# Surrogate-model predictions for possibly hypothetical materials (not calculations)

Crystal & Functional & Remark & E$_c$ − E$_F$ at the interface [eV] \\
\hline
Zn(10$\bar{1}$0)/monolayer antimonene & ML-r²SCAN+rVV10 with HSE06 band edges & this method failed a lab check & 0.79 \\
monolayer WSi2N4 on AuIn2(111) & ML-r²SCAN+rVV10 with HSE06 band edges & this method failed a lab check & 0.87 \\
monolayer PtSe2 on TiN(100) & ML-r²SCAN+rVV10 with HSE06 band edges & this method failed a lab check & 0.49 \\
monolayer ZrS3 on Au(110) & ML-r²SCAN+rVV10 with HSE06 band edges & this method failed a lab check & 0.11 \\
Pt$_3$Sn(111)/monolayer SnS & ML-r²SCAN+rVV10 with HSE06 band edges & this method failed a lab check & 1.07 \\
Zr(10$\bar{1}$0)/monolayer SnS & ML-r²SCAN+rVV10 with HSE06 band edges & this method failed a lab check & 0.84 \\
Ta$_2$Se/monolayer MoSSe (Se side down) & ML-r²SCAN+rVV10 with HSE06 band edges & this method failed a lab check & 0.41 \\
Hf(0001)/monolayer WSSe (S side down) & ML-r²SCAN+rVV10 with HSE06 band edges & this method failed a lab check & 0.76 \\
Rh(111)/monolayer MoSSe (Se side down) & ML-r²SCAN+rVV10 with HSE06 band edges & this method failed a lab check & 1.05 \\
CoSi$_2$(111)/monolayer antimonene & ML-r²SCAN+rVV10 with HSE06 band edges & this method failed a lab check & 1.02 \\
Au(111)/monolayer MoTe$_2$ & ML-r²SCAN+rVV10 with HSE06 band edges & this method failed a lab check & 0.62 \\
monolayer PbI2 on HfTe2 & ML-r²SCAN+rVV10 with HSE06 band edges & this method failed a lab check & 0.64 \\